| compound | symmetry | case | theory | remark | result |
|---|---|---|---|---|---|
| Sr3Ir4Al16 | I4/mmm | - | ML-r2SCAN | - | estimated band-gap energy 0.00 eV |
| Sc2Zn3Sn6 | Cmcm, orthorhombic | - | ML-HSE06 | - | estimated band-gap energy 0.00 eV |
| La12Hf4Zn3Ga2Ag | C2/m, monoclinic | - | ML-r2SCAN | - | formation energy per atom -0.16 eV atom⁻¹ |
| NaGeOsO5 | C2/c | - | ML-r2SCAN and HSE06 | - | ε(0) 18.8 |
| CuPtSe2 | Pnnm, orthorhombic | - | ML-r2SCAN+rVV10 | - | estimated band-gap energy 0.00 eV |
| amorphous Ge8As60Te32 | - | - | ML-r2SCAN+rVV10 | a learned potential made the glass | mass density (ρ) 5.13 g/cm3 |
| cadmium selenide | P3, trigonal | - | ML-HSE06 | - | formation energy per atom -0.69 eV atom⁻¹ |
| film of crystalline Rh3WC4 on a-ZrO2 | - | - | ML-r2SCAN | a learned potential made the glass; this method failed a lab check | effective work function of the metal on the dielectric 4.34 eV |
| Cs2ZnSiSe3S | Cm, monoclinic | - | ML-r2SCAN | - | estimated band-gap energy 3.01 eV |
| α-B6O(01-12)/tetragonal Ca4As2O(001) | - | - | ML-r2SCAN+rVV10 with HSE06 band edges | - | barrier height for holes going from the film to the substrate -0.40 eV |
| gallium phosphide | F-43m, cubic | Ga_P | ML-r2SCAN with HSE06 band edges | further charges may be stable | acceptor ionization energy (0/1-) 0.86 eV |
| TbCu2Ga2 | P4/nmm | - | ML-r2SCAN | - | formation energy per atom -0.49 eV atom⁻¹ |
| CuIn2AsTe2 | I-4m2, tetragonal | - | ML-r2SCANh | - | estimated band-gap energy 0.65 eV |
| hexagonal Zr(0001) contact to columbite CaNb2O6(010) | - | - | ML-r2SCAN+rVV10 with HSE06 band edges | this method failed a lab check | electron injection barrier 0.79 eV |
| film of largely disordered Zr3Ni on a-ZrO2 | - | - | ML-r2SCAN | a learned potential made the glass; this method failed a lab check | effective work function of the metal on the dielectric 3.62 eV |
| amorphous Zr0.39La0.3Si0.17Ba0.14O1.71 | - | - | ML-r2SCAN | a learned potential made the glass | low-frequency dielectric constant 18.6 |
| P4/nmm NdOCl(001) on P-3m1 BaMg2Bi2(0001) | - | - | ML-r2SCAN+rVV10 with HSE06 band edges | 4f levels left out | barrier height for holes going from the film to the substrate -4.81 eV |
| MgSc2O4 | Cmcm, orthorhombic | Mg_Sc, growth conditions most conducive to defect formation | ML-r2SCAN with HSE06 band edges | further charges may be stable | E_form (EF at midgap) -0.13 eV |
| KPaS3 | R-3, rhombohedral | - | ML-r2SCAN+rVV10 | - | CBM effective mass 16.5 m_0 |
| KAu5 | P6/mmm, hexagonal | (0001) slab | ML-r2SCAN | - | work function Φ 3.88 eV |
| MoO2(NO3)2 | P21/c | - | ML-r2SCAN | - | ε(0) 4.87 |
| In0.1875Ga0.8125As/Al0.75Ga0.25As heterojunction on GaAs(001) | - | - | ML-HSE06+SOC | this method failed a lab check | barrier height for electrons going from the first layer to the second layer 0.43 eV |
| SrCaZn6InGa | P4/nmm, tetragonal | - | ML-r2SCAN | - | Drude plasma energy ħΩ_p 4.99 eV |
| cubic Rb2S(111)/orthorhombic Ca2Ge(001), fit 2 | - | - | ML-r2SCAN+rVV10 | this method failed a lab check | work of separation W_sep 0.51 J/m2 |
| Y6WO12 | R-3, rhombohedral | Cl_O | ML-r2SCAN with HSE06 band edges | further charges may be stable | (1+/0) CTL above the VBM 3.60 eV |
| BaAl2O4 | Cccm | - | ML-r2SCAN and r2SCAN+rVV10 | - | high-frequency relative permittivity 2.87 |
| monolayer WSe2 on Ag(100) | - | - | ML-r2SCAN+rVV10 | - | rigid work of separation 0.68 J/m2 |
| amorphous Nb0.91Zr0.09O2.455 | - | - | ML-r2SCAN+rVV10 | a learned potential made the glass | formation energy -2.91 eV atom⁻¹ |
| MgSc2Ga2S7 | F-43m, cubic | (100) slab | ML-r2SCAN | - | γ_surf 0.53 J/m2 |
| K2SrBr5 | C2/m, monoclinic | - | ML-r2SCAN | - | effective mass of a hole (m*h) 4.2 m_0 |
| hexagonal Ti5Si3(0001)/hexagonal Co(0001) | - | - | ML-r2SCAN+rVV10 | this method failed a lab check | work of separation W_sep 4.10 J/m2 |
| HfAuAl2 | P4/mmm | (111) surface | ML-RPBE | - | RPBE adsorption energy of C 1.96 eV |